Predictions of a model fitted to DFT for possibly hypothetical materials (not first-principles results)

We ran ML-r²SCAN+rVV10 on a-LiAlSiON (21 at.% Li, 16.8 at.% Al, 14.7 at.% Si, 12.4 at.% O and 35.2 at.% N) (remark: a learned potential made the glass) and found that its Young's modulus is 163 GPa.